Machine-learning estimates, not calculations

Q: What does ML-r²SCAN+rVV10 give for the β-W(100)/molybdenum(100) interface?
A: The ideal work of separation is 5.84 J m⁻².

Task: estimate the ML-r²SCAN+rVV10 result for the SnF$_{3}$(110)/potassium azide (001) interface.
Answer: ideal work of separation 0.43 J m⁻²

Q: What does ML-r²SCAN+rVV10 give for P6/mmm MgB2(0001) on F-43m CuI(111)B (remark: this method failed a lab check: work of separation)?
A: The ideal work of separation is 0.84 J m⁻².

Task: estimate the ML-r²SCAN+rVV10 result for P63/mmc Co(10-10) on P63mc InN(10-10) (remark: this method failed a lab check: work of separation).
Answer: ideal work of separation 2.29 J m⁻²

Task: estimate the ML-r²SCAN+rVV10 result for the silicon carbide (110) [F$\bar{4}$3m]/ruthenium ditelluride (110) interface.
Answer: ideal work of separation 1.81 J m⁻²

Task: estimate the ML-r²SCAN+rVV10 result for the aluminum diboride (0001)/LaZn$_{5}$(0001) interface.
Answer: ideal work of separation 2.66 J m⁻²

Task: estimate the ML-r²SCAN+rVV10 result for the Ti$_{5}$Se$_{4}$(110)/rhenium(10$\bar{1}$0) interface.
Answer: ideal work of separation 2.22 J m⁻²

Q: What does ML-r²SCAN+rVV10 give for the TiRu(110)/HoRh(111) interface?
A: The ideal work of separation is 3.66 J m⁻².

Task: estimate the ML-r²SCAN+rVV10 result for the ScPt$_{3}$(100)/BaAgSb(10$\bar{1}$0) interface (remark: this method failed a lab check: work of separation).
Answer: ideal work of separation 1.8 J m⁻²

Q: What does ML-r²SCAN+rVV10 give for the scandium nitride (100)/lanthanum oxyfluoride (001) interface?
A: The ideal work of separation is 0.91 J m⁻².

Q: What does ML-r²SCAN+rVV10 give for the bismuth niobate (010)/barium magnesium tungstate (111) interface?
A: The ideal work of separation is 1.47 J m⁻².

Q: What does ML-r²SCAN+rVV10 give for the tetragonal molybdenum dioxide (001)/beryllium(10$\bar{1}$0) interface?
A: The ideal work of separation is 2.25 J m⁻².

Task: estimate the ML-r²SCAN+rVV10 result for the sodium(110)/Ta$_{2}$GaC(0001) interface.
Answer: ideal work of separation 1.52 J m⁻²

Q: What does ML-r²SCAN+rVV10 give for the zirconium dodecaboride (110)/tellurium trioxide (01$\bar{1}$2) interface (remark: this method failed a lab check: work of separation)?
A: The ideal work of separation is 4.95 J m⁻².

Task: estimate the ML-r²SCAN+rVV10 result for the YGe$_{3}$(010)/Mo$_{3}$Ge(100) interface.
Answer: ideal work of separation 3.55 J m⁻²

Task: estimate the ML-r²SCAN+rVV10 result for vanadium(110)/titanium disilicide (001) (C54 type) (remark: this method has passed no lab check, and failed one on pairs that react).
Answer: ideal work of separation 4.94 J m⁻²

Task: estimate the ML-r²SCAN+rVV10 result for Fm-3m CsH(110) on Pnma GdGaO3(001).
Answer: ideal work of separation 0.61 J m⁻²

Q: What does ML-r²SCAN+rVV10 give for the tantalum diantimonide (20$\bar{1}$)/zirconium digermanide (001) interface?
A: The ideal work of separation is 1.68 J m⁻².

Task: estimate the ML-r²SCAN+rVV10 result for the Y$_{5}$Si$_{3}$(0001)/cobalt aluminide (110) interface.
Answer: ideal work of separation 2.64 J m⁻²

Task: estimate the ML-r²SCAN+rVV10 result for the TiRu(111)/PdCoO$_{2}$(01$\bar{1}$5) interface.
Answer: ideal work of separation 4.73 J m⁻²

Q: What does ML-r²SCAN+rVV10 give for the RbErO$_{2}$(10$\bar{1}$4)/tin sesquisulfide (101) interface?
A: The ideal work of separation is 0.4 J m⁻².

Q: What does ML-r²SCAN+rVV10 give for Y(0001) on Na2O(111) (antifluorite structure) (remark: this method failed a lab check: a work of adhesion's change between two substrates)?
A: The ideal work of separation is 0.67 J m⁻².

Q: What does ML-r²SCAN+rVV10 give for the Co$_{2}$FeAl(110)/trigonal silicon nitride (10$\bar{1}$0) interface (remark: this method failed a lab check: work of separation)?
A: The ideal work of separation is 1.99 J m⁻².

Task: estimate the ML-r²SCAN+rVV10 result for the monoclinic gallium oxide (100)/thorium dioxide (110) interface.
Answer: ideal work of separation 1.21 J m⁻²

Q: What does ML-r²SCAN+rVV10 give for Cr(110) on ZnWO4(010) (wolframite structure) (remark: this method failed a lab check: a work of adhesion's change between two substrates)?
A: The ideal work of separation is 1.87 J m⁻².

Q: What does ML-r²SCAN+rVV10 give for the YbIn(111)/TiW(111) [bcc (111)] interface?
A: The ideal work of separation is 2.8 J m⁻².

Task: estimate the ML-r²SCAN+rVV10 result for the yttrium oxyfluoride (01$\bar{1}$2)/xenon(111) interface.
Answer: ideal work of separation 0.19 J m⁻²

Q: What does ML-r²SCAN+rVV10 give for the AlTi$_{4}$N$_{3}$(0001)/hexagonal niobium nitride (10$\bar{1}$2) interface?
A: The ideal work of separation is 4.86 J m⁻².

Task: estimate the ML-r²SCAN+rVV10 result for the scandium oxysulfide (0001)/cubic cadmium sulfide (100) interface.
Answer: ideal work of separation 0.37 J m⁻²

Task: estimate the ML-r²SCAN+rVV10 result for Im-3m Na(110) on Pm-3m Cu3Au(100).
Answer: ideal work of separation 1.46 J m⁻²

Task: estimate the ML-r²SCAN+rVV10 result for the indium(110)/tungsten disilicide (001) interface.
Answer: ideal work of separation 1.55 J m⁻²

Task: estimate the ML-r²SCAN+rVV10 result for the palladium(100)/digallium pentatelluride (101) interface (remark: this method failed a lab check: work of separation).
Answer: ideal work of separation 2.6 J m⁻²